Estimates for ideal, clean interfaces

crystal  method  work per unit area to separate the interface into two free surfaces [J m-2]
Cmce Ga(001) on Pnma Ni2Si(101)  ML-r²SCAN+rVV10  2.5